Approximate values from a learned model for known or invented materials (not simulated directly)

With ML-r²SCAN, we obtain for NiTaO4 [I4_1md, tetragonal] a volume of 10.6 Å3/atom.
Calculations on YSmTe3 [R3m, rhombohedral] with ML-HSE06+D3 (remark: 4f levels left out) yield an estimated Eg^dir of 2.06 eV.